Rough figures, taken from calculations and perturbed at random.

In approximate r2SCAN+rVV10 with HSE06 band edges, the electron barrier associated with Mg(10-10) deposited on Dy2O3(110) (remark: this method failed a lab check: a barrier's change between two metals on one substrate; 4f levels left out) is about 0.92 eV.
We report the approximate r2SCAN+rVV10 with HSE06 band edges electron barrier for monolayer InSe on a TaSe2 electrode (remark: this method failed a lab check: a barrier's change between two contacts, against spectra) as about 1.07 eV.
With exchange and correlation described by approximate r2SCAN+rVV10 with HSE06 band edges, the electron barrier for Pnma HfSi(110) on F-43m GaAs(100) (remark: this method failed a lab check: a barrier's change between two metals on one substrate) is 1.61 eV.
The electron barrier for a MgY/GaN(000-1) stack (remark: this method failed its lab check), according to approximate r2SCAN with HSE06 band edges, is about -0.13 eV.
Modelling a HfC/GaN(0001) stack (remark: this method failed its lab check) with approximate r2SCAN with HSE06 band edges, one finds that the electron barrier is 1.47 eV.
In the case of In(101) in contact with Ta3N5(110) (pseudobrookite type), the electron barrier from approximate r2SCAN+rVV10 with HSE06 band edges is about 0.19 eV.
The approximate r2SCAN+rVV10 with HSE06 band edges data give the electron barrier for monolayer InSe on PtTe (remark: this method failed a lab check: a barrier's change between two contacts, against spectra) as 0.24 eV.
The approximate r2SCAN+rVV10 with HSE06 band edges prediction for the electron barrier of PtGe(101) deposited on Ge2Sb2Te5(0001) (remark: this method failed a lab check: a barrier's change between two metals on one substrate) is 0.0 eV.
What does approximate r2SCAN+rVV10 with HSE06 band edges give for the electron barrier of Au(001) in contact with CaF2(111) (fluorite type)? about 4.27 eV.
Q: What is the approximate r2SCAN+rVV10 with HSE06 band edges electron barrier for Fm-3m Pt(110) on I-42d CuInS2(110) (remark: this method failed a lab check: a barrier's change between two metals on one substrate)? A: about -0.2 eV.
Q: What is the approximate r2SCAN with HSE06 band edges electron barrier for CaGe on ZnO(0001) (remark: this method failed its lab check)? A: about -0.37 eV.
For reference, the approximate r2SCAN+rVV10 with HSE06 band edges electron barrier for Ga(001) deposited on Bi2Se3O10(110) (remark: this method failed a lab check: a barrier's change between two metals on one substrate) is about 0.93 eV.
In approximate r2SCAN+rVV10 with HSE06 band edges, the electron barrier associated with P4/mbm Nb3Si2(100) on P63/mmc MgMoN2(0001) (remark: this method failed a lab check: a barrier's change between two metals on one substrate) is 0.76 eV.
Modelling Rh(111) deposited on SrMg2N2(0001) (remark: this method failed a lab check: a barrier's change between two metals on one substrate) with approximate r2SCAN+rVV10 with HSE06 band edges, one finds that the electron barrier is about 2.04 eV.
Estimated electron barrier for amorphous Nb0.7Mg0.3O2.05 on monolayer MoS2 (remark: a learned potential made the glass; this method failed its lab check) (approximate r2SCAN with hybrid band edges): 1.3 eV.
